Wherever a method is named below, the value is a machine-learned estimate of what it would give, not a calculation or measurement. Some random noise has been added.

The defect binding energy (pair and separate parts all uncharged, positive means bound) obtained with ML-HSE06 for the Cu_i defect directly beside one Y atom in place of a host B atom in bulk hexagonal BN is 2.2 eV.
Note that the ML-HSE06 defect-pair binding energy (all species neutral, positive for attraction) for a complex of an empty Hf lattice site and the Ag_Hf substitutional defect at nearest-neighbour separation in hafnon, HfSiO4 is about 1.2 eV.
Turning to cubic BN with a single Sb atom replacing N sitting right next to Ag at an interstitial site, the ML-HSE06 pair binding energy (neutral charge states, negative if unbound) amounts to about 1.25 eV.
In the ML-HSE06 description of one Pt atom adsorbed on the sheet in the first coordination shell of a single Ni adatom in monolayer WSe2, the defect-pair binding energy (all species neutral, positive for attraction) is 2.56 eV.
The complex binding energy (sum of the two neutral formation energies minus that of the neutral pair) that ML-HSE06 assigns to one Hf atom in an interstitial position and one Y atom in place of a host Al atom in adjacent positions in the θ-Al2O3 lattice is about 0.2 eV.
Question: For a pair of adjacent defects in wurtzite GaN comprising an interstitial Fe atom and Li at an interstitial site, what is the neutral-pair binding energy (positive when the pair is more stable than its separate neutral parts) in ML-HSE06? Answer: 1.3 eV.
The ML-HSE06 value of the defect-pair binding energy for interstitial Cr adjacent to substitutional S on the O site in rutile GeO2 (remark: all defects neutral) is 0.4 eV.
The ML-HSE06 result for the binding energy (neutral pair relative to its separate neutral parts, positive if bound) of an interstitial Ti atom and an extra Cr atom between lattice sites on neighbouring sites in bulk hexagonal BN is about 1.7 eV.
For reference, the ML-HSE06 pair binding energy (energy of the isolated neutral defects minus that of the neutral pair) for a vacancy on the Zn sublattice adjacent to the H-on-Te substitution in ZnTe (F-43m) is 1.43 eV.
The predicted binding energy for Ag at an interstitial site and a single Ta interstitial on neighbouring sites in zinc-blende GaSb (remark: all defects neutral), using ML-HSE06, is about 1.05 eV.
For reference, the ML-HSE06 pair binding energy for a pair of adjacent defects in WS2 (P63/mmc) comprising Se substituting for S and the Li_i defect (remark: all defects neutral) is about 0.4 eV.
At the ML-HSE06 level, the pairwise binding energy for a vacancy on the Ti sublattice adjacent to In at a site normally held by Ti in rutile TiO2 (remark: all defects neutral) is -1.1 eV.
For one P atom in place of a host O atom and substitutional Si on the Zr site side by side in monoclinic ZrO2 (remark: all defects neutral), the pairwise binding energy expected from ML-HSE06 is 1.6 eV.
